Y2La2C2P in I4/mmm, #139
functional: ML-r2SCAN+rVV10
mean sound velocity vm: 3.28 km/s

W3Ir4Cu3In6 in P2/m, #10
functional: ML-DFT-r2SCAN
mean sound velocity vm: 2.36 km/s

Pt9BaSr2 in R-3m, #166
functional: ML-DFT-r2SCAN
mean sound velocity vm: 2.25 km/s

LaHfTe4As4Pd2 in R3m, #160
functional: ML-DFT-r2SCAN
mean sound velocity vm: 2.10 km/s

Mo3O8 in Pbam, #55
functional: ML-r2SCAN+U
mean sound velocity vm: 4.03 km/s

Sr2YAlS5 in Cmc21
functional: ML-DFT-r2SCAN
mean sound velocity vm: 3.14 km/s

Hf4MgPd3 in Pm
functional: ML-DFT-r2SCAN
mean sound velocity vm: 2.00 km/s

Nd5CoNiAs in I4/mcm
functional: ML-DFT-r2SCAN
mean sound velocity vm: 1.78 km/s

Sb3Ag2Zn4 in C2/m, #12
functional: ML-DFT-r2SCAN
mean sound velocity vm: 1.80 km/s

ZnSrCuNi in Pmmm, #47
functional: ML-DFT-r2SCAN
mean sound velocity vm: 2.38 km/s

RhCo5Li2S5 in R-3m, #166
functional: ML-DFT-r2SCAN
mean sound velocity vm: 3.54 km/s

ScCoLa3 in P-1, #2
functional: ML-DFT-r2SCAN
mean sound velocity vm: 1.72 km/s

ordered K3.5Rb3.5LiTe in P-6, #174
functional: ML-DFT-r2SCAN
mean sound velocity vm: 1.47 km/s

GaIrGe in F-43m, #216
functional: ML-DFT-r2SCAN
mean sound velocity vm: 1.65 km/s

ZnTaP in Pnma, #62
functional: ML-DFT-r2SCAN
mean sound velocity vm: 3.17 km/s

Pt5Ni5Ga5Sc3Y2 in P63mc, #186
functional: ML-DFT-r2SCAN
mean sound velocity vm: 2.57 km/s

RhW5S8 in F-43m, #216
functional: ML-DFT-r2SCAN
mean sound velocity vm: 2.49 km/s

ScLa2Si3 in P4/mmm, #123
functional: ML-DFT-r2SCAN
mean sound velocity vm: 3.38 km/s

ScAs3Ga2 in P63/mmc, #194
functional: ML-DFT-r2SCAN
mean sound velocity vm: 3.05 km/s

Y2FeAl4Si2 in I4/mmm
functional: ML-DFT-r2SCAN
mean sound velocity vm: 4.55 km/s

Zn5Ca6Si in Cmmm, #65
functional: ML-DFT-r2SCAN
mean sound velocity vm: 3.11 km/s

Pd2GaCu9 in P4/mmm
functional: ML-DFT-r2SCAN
mean sound velocity vm: 2.60 km/s

ScPt3Sr3 in Cmcm, #63
functional: ML-DFT-r2SCAN
mean sound velocity vm: 1.96 km/s

La2CaF8 in C2/m, #12
functional: ML-DFT-r2SCAN
mean sound velocity vm: 2.88 km/s